# Estimates from a network trained on simulations for known or invented materials

Calculations on the Al0.6875Ga0.3125As0.1875P0.8125/GaSb interface, (001) orientation, at the in-plane lattice constant of Al0.25Ga0.75P with ML-HSE06+SOC (remark: this method failed a lab check) yield a VBO (Al0.6875Ga0.3125As0.1875P0.8125 relative to GaSb) of -2.02 eV.